{"compound": "monolayer α-In2Se3 (octahedral In down) on Cu(100)", "method": "ML-r²SCAN+rVV10 with HSE06 band edges", "remark": "this method failed a lab check", "n-type SBH [eV]": -0.4}
{"compound": "glassy Ge32S12Te56", "method": "ML-r²SCAN+rVV10", "remark": "a learned potential made the glass", "formation energy per atom (E_form) [eV per atom]": 0.0}